Machine-learning estimates, not calculations

orthorhombic hafnium oxide (HfO2) [Pca2_1], vacancy–La complex (V(Hf)–La(Hf)) / surrogate HSE06 / binding energy (positive if they attract) (La_Hf(-1) + v_Hf(-1) → La_Hf–v_Hf(-2)): 0.54 eV
rutile tin dioxide [P4_2/mnm], Mn–Zn complex (Mn(i)–Zn(Sn)) / estimated HSE06 (remark: shallow levels aren't counted) / transition level above valence band (+1/0): 2.16 eV
indium phosphide (InP), Sn–N complex (Sn(In)–N(P)) / ML-predicted HSE06 (remark: shallow levels aren't counted) / transition level above valence band (+1/0): 1.26 eV
cuprite cuprous oxide, Si–Hf complex (Si(O)–Hf(Cu)) / surrogate HSE06 / binding energy (positive if they attract) (Fermi level at the conduction band's bottom): 0.19 eV
rhombohedral lithium tantalate, Zr(i) migration, q=+4 / ML-HSE06 / migration barrier: 3.33 eV
c-indium oxide, S–La complex (S(O)–La(In)) / estimated HSE06 / binding energy (positive if they attract) (between neutral defects): -0.12 eV
4H-silicon carbide, C–Pd complex (C(i)–Pd(C)) / ML-predicted HSE06 / binding energy (positive if they attract) (Pd_C(0) + C_i(+1) → Pd_C–C_i(+1)): 2.34 eV
2H-molybdenum disulfide [P6_3/mmc], Cr–Ti complex (Cr(i)–Ti(Mo)) / estimated HSE06 / binding energy (positive if they attract) (between neutral defects): 3.38 eV